Q: What does ML-r2SCAN+rVV10 with HSE06 band edges give for a film of cubic CaSe(100) on orthorhombic Sb₂Se₃(101)?
A: The conduction band lineup (CaSe measured from Sb₂Se₃) is 2.0 eV.

Task: estimate the ML-r2SCAN+rVV10 with HSE06 band edges result for a film of cubic NaBr(100) on rhombohedral MoS₂(0001).
Answer: conduction band lineup (NaBr measured from MoS₂) 2.8 eV

Task: estimate the ML-r2SCAN+rVV10 with HSE06 band edges result for F-43m GaSb(100) on Pm-3m BaSnO3(100), fit 4.
Answer: conduction band lineup (GaSb measured from BaSnO₃) 1.0 eV

Task: estimate the ML-r2SCAN+rVV10 with HSE06 band edges result for a film of tetragonal AlInAs₂(100) [zincblende (110)] on trigonal HfS₂(0001).
Answer: conduction band lineup (AlInAs₂ measured from HfS₂) 0.9 eV

Task: estimate the ML-r2SCAN+rVV10 with HSE06 band edges result for a film of cubic Si(110) on cubic BaF₂(110).
Answer: conduction band lineup (Si measured from BaF₂) -2.1 eV

Task: estimate the ML-r2SCAN+rVV10 with HSE06 band edges result for a film of rhombohedral InF₃(10-11) on orthorhombic TcP₃(100).
Answer: conduction band lineup (InF₃ measured from TcP₃) 0.6 eV

Q: What does ML-r2SCAN+rVV10 with HSE06 band edges give for a film of cubic GaN(111)B on Ni₆Sb(0001) [R-3m], coincidence cell 3?
A: The conduction band lineup (GaN measured from Ni₆Sb) is 0.4 eV.

Q: What does ML-r2SCAN+rVV10 with HSE06 band edges give for a film of rhombohedral GaF₃(10-14) on cubic BaZrO₃(110)?
A: The conduction band lineup (GaF₃ measured from BaZrO₃) is -0.2 eV.

Q: What does ML-r2SCAN+rVV10 with HSE06 band edges give for a film of trigonal MgI₂(0001) on orthorhombic BaSiO₃(001)?
A: The conduction band lineup (MgI₂ measured from BaSiO₃) is -2.6 eV.

Q: What does ML-r2SCAN+rVV10 with HSE06 band edges give for a film of orthorhombic LaInO₃(110) on SiC(110) [F-43m]?
A: The conduction band lineup (LaInO₃ measured from SiC) is 0.5 eV.

Task: estimate the ML-r2SCAN+rVV10 with HSE06 band edges result for P63mc ZnS(0001)A [4H polytype] on C2/c LaNbO4(110), fit 3.
Answer: conduction band lineup (ZnS measured from LaNbO₄) -1.3 eV

Task: estimate the ML-r2SCAN+rVV10 with HSE06 band edges result for a film of HfO₂(010) [Pbca] on trigonal La₂O₃(01-11), coincidence cell 2.
Answer: conduction band lineup (HfO₂ measured from La₂O₃) -0.1 eV

Task: estimate the ML-r2SCAN+rVV10 with HSE06 band edges result for a film of trigonal GaPO₄(0001) on tetragonal TeO₂(110).
Answer: conduction band lineup (GaPO₄ measured from TeO₂) 1.0 eV

Task: estimate the ML-r2SCAN+rVV10 with HSE06 band edges result for R-3m CdCl2(0001) on F-43m BP(111)B.
Answer: conduction band lineup (CdCl₂ measured from BP) 0.0 eV

Q: What does ML-r2SCAN+rVV10 with HSE06 band edges give for a film of cubic ZnSe(100) on hexagonal MoSe₂(0001), coincidence cell 2?
A: The conduction band lineup (ZnSe measured from MoSe₂) is 1.1 eV.

Q: What does ML-r2SCAN+rVV10 with HSE06 band edges give for a film of rhombohedral ZnPdF₆(0001) on trigonal La₂O₃(01-11)?
A: The conduction band lineup (ZnPdF₆ measured from La₂O₃) is -4.0 eV.

Task: estimate the ML-r2SCAN+rVV10 with HSE06 band edges result for C2/c SrGa4O7(100) on I-4 Cu2ZnGeTe4(100).
Answer: conduction band lineup (SrGa₄O₇ measured from Cu₂ZnGeTe₄) 1.2 eV

Q: What does ML-r2SCAN+rVV10 with HSE06 band edges give for a film of rhombohedral MoS₂(0001) on orthorhombic CaNb₂O₄(011)?
A: The conduction band lineup (MoS₂ measured from CaNb₂O₄) is -1.3 eV.

Q: What does ML-r2SCAN+rVV10 with HSE06 band edges give for a film of tetragonal CuBSe₂(103) on tetragonal BaHfN₂(001)?
A: The conduction band lineup (CuBSe₂ measured from BaHfN₂) is -0.9 eV.

Task: estimate the ML-r2SCAN+rVV10 with HSE06 band edges result for a film of cubic Si(100) on tetragonal SnO(001).
Answer: conduction band lineup (Si measured from SnO) 0.7 eV

Q: What does ML-r2SCAN+rVV10 with HSE06 band edges give for a film of rhombohedral RbLuO₂(0001) on orthorhombic MgSiN₂(010)?
A: The conduction band lineup (RbLuO₂ measured from MgSiN₂) is 3.1 eV.

Task: estimate the ML-r2SCAN+rVV10 with HSE06 band edges result for a film of cubic CaS(100) on orthorhombic antiperovskite Sr₃SiO(100).
Answer: conduction band lineup (CaS measured from Sr₃SiO) -0.4 eV

Q: What does ML-r2SCAN+rVV10 with HSE06 band edges give for a film of orthorhombic ThSe₂(101) on cubic BaSnO₃(110)?
A: The conduction band lineup (ThSe₂ measured from BaSnO₃) is 1.0 eV.

Task: estimate the ML-r2SCAN+rVV10 with HSE06 band edges result for a film of cubic CdS(110) on tetragonal Ba₄Sb₂O(001).
Answer: conduction band lineup (CdS measured from Ba₄Sb₂O) -0.5 eV

Q: What does ML-r2SCAN+rVV10 with HSE06 band edges give for a film of orthorhombic SnS(100) on rhombohedral KNdTe₂(0001) (remark: 4f levels left out)?
A: The conduction band lineup (SnS measured from KNdTe₂) is -1.8 eV.

Task: estimate the ML-r2SCAN+rVV10 with HSE06 band edges result for P63/mmc LiNbO2(0001) on F-43m GaAs(110).
Answer: conduction band lineup (LiNbO₂ measured from GaAs) 2.2 eV

Task: estimate the ML-r2SCAN+rVV10 with HSE06 band edges result for a film of trigonal Te(10-10) on cubic CaTe(100).
Answer: conduction band lineup (Te measured from CaTe) -1.4 eV

Q: What does ML-r2SCAN+rVV10 with HSE06 band edges give for a film of cubic CdTe(100) on cubic Lu₂O₃(110)?
A: The conduction band lineup (CdTe measured from Lu₂O₃) is -2.4 eV.

Q: What does ML-r2SCAN+rVV10 with HSE06 band edges give for a film of cubic GaSb(110) on hexagonal WSe₂(0001)?
A: The conduction band lineup (GaSb measured from WSe₂) is -0.3 eV.

Task: estimate the ML-r2SCAN+rVV10 with HSE06 band edges result for a film of cubic SrS(100) on orthorhombic MoO₃(100).
Answer: conduction band lineup (SrS measured from MoO₃) 2.8 eV

Task: estimate the ML-r2SCAN+rVV10 with HSE06 band edges result for a film of rhombohedral KErS₂(0001) on chalcopyrite CuAlTe₂(110) (remark: 4f levels left out).
Answer: conduction band lineup (KErS₂ measured from CuAlTe₂) 2.3 eV

Task: estimate the ML-r2SCAN+rVV10 with HSE06 band edges result for a film of monoclinic GeS₂(001) on trigonal SrGeTeO₆(0001).
Answer: conduction band lineup (GeS₂ measured from SrGeTeO₆) -2.8 eV